Surrogate-model predictions

* monoclinic HfO₂ in P2₁/c, substitutional Mg impurity at the Hf site next to a substitutional Lu impurity at the Hf site: ML-HSE06 hybrid DFT pair binding energy (Lu_{Hf}⁰ + Mg_{Hf}⁺ → (Lu_{Hf}–Mg_{Hf})⁺, positive if bound) 0.76 eV